# Neural-network predictions for real and hypothetical materials (not calculations)

Formula; Theory; Remark; Elastic modulus (E) [GPa]
a-Mg61H25N14 (mass density 2.310 g cm⁻³); ML-r²SCAN+rVV10; a learned potential made the glass; 79
a-Se60Si35Zr5; ML-r²SCAN+rVV10; a learned potential made the glass; 18.3
a-ZrO2-Nb2O5-SiO2 (31.6 mol% SiO2 and 17 mol% Nb2O5, balance ZrO2); ML-r²SCAN+rVV10; a learned potential made the glass; 91
amorphous Si67B33 oxynitride with 35% N; ML-r²SCAN+rVV10; a learned potential made the glass; 97
Si0.67Mg0.18Zr0.15O1.279N0.361 glass; ML-r²SCAN+rVV10; a learned potential made the glass; 111
a-Se59As22Ga12Ge7; ML-r²SCAN+rVV10; a learned potential made the glass; 20.1
a-S69As22Ag9; ML-r²SCAN+rVV10; a learned potential made the glass; 18.1
Co47Ca28Fe14Y11 amorphous alloy; ML-r2SCAN; "a learned potential made the glass; the modulus is about 15% above a fully relaxed glass's"; 48.5